* rhombohedral Y21NbMo4Pd14 [R-3, rhombohedral]: ML-r2SCAN meta-GGA transverse sound speed 2.1 km/s
* orthorhombic Cr4Mo2Ir3Pd3 [Fmmm, orthorhombic]: ML-r2SCAN meta-GGA log moment slope with log volume 1.6